# Values estimated by a neural network for materials that may not exist

tetragonal LaCoRuC2 [P-42m, tetragonal] / ML-r²SCAN / shear modulus 74 GPa
monoclinic Lu4Ta12O35Se [Cm, monoclinic] / ML-HSE06 / estimated E_gap 2.85 eV
rhombohedral MgFe10O16(11-20) surface [R3m, rhombohedral], from the bulk band edges / ML-HSE06 / ionization potential (IP) 6.92 eV
As2TeO8 [C2/m] / ML-HSE06 / estimated E_gap 2.65 eV
triclinic C12H21NO2(011) surface [P-1, triclinic] / ML-r²SCAN+rVV10 / ionization potential (IP) 5.12 eV
monoclinic Ca(BrO3)2·4H2O [P21/c, monoclinic] / ML-r²SCAN+rVV10 / hole effective mass 11.7 m_e
monoclinic MnCaNpO5 [C2/c, monoclinic] / ML-r²SCAN / ΔHf -2.94 eV per atom
cubic Gd2Sn2O7(110)/cubic Cu2O(110) interface / ML-r²SCAN+rVV10 with HSE06 band edges (remark: 4f levels left out) / Ev(film) - Ev(substrate) -2.37 eV
amorphous Hf73Zr19Sr8 oxynitride with 46% N / ML-r²SCAN with HSE06's shift (remark: a learned potential made the glass; this method failed a lab check) / estimated Tauc gap 3.22 eV
amorphous Zr64Hf36 oxynitride with 37% N / ML-r²SCAN+rVV10 (remark: a learned potential made the glass) / elastic modulus (E) 154 GPa
cubic SrAl2O4 [Fd-3m, cubic] / ML-r²SCANh / static relative permittivity 12.5
trigonal Al2Ga4Se9 [P-3c1, trigonal], Al_Ga, under the most favorable growth conditions for the defect / ML-r²SCAN with HSE06 band edges (remark: further charges may be stable) / formation energy with the Fermi level at midgap -0.09 eV
amorphous SiO2/HfO2 stack with an oxide layer whose cations are 50% europium and 50% germanium / ML-r²SCAN (remark: a learned potential made the glass; this method failed a lab check; the HfO2 is largely crystalline) / threshold voltage shift -0.279 V
hexagonal Mg(10-11) deposited on orthorhombic Ba3P4(100), fit 3 / ML-r²SCAN+rVV10 with HSE06 band edges (remark: this method failed a lab check) / Schottky barrier to the conduction band 0.18 eV
a-Zr0.9Si0.1O2 gate dielectric on Si / ML-r²SCAN with hybrid band edges (remark: a learned potential made the glass; this method failed a lab check) / Ec(insulator) - Ec(semiconductor) 1.19 eV
tetragonal Si3Ni6Se3O19 [I41/amd, tetragonal] / ML-r²SCAN / ΔHf -1.56 eV per atom